Estimates for ideal, clean interfaces

ML-predicted r2SCAN+rVV10 gives a film of KErS2 (0001) [R-3m] on Ga2Te5 (100) [I4/m] a work of separation of 0.35 J/m².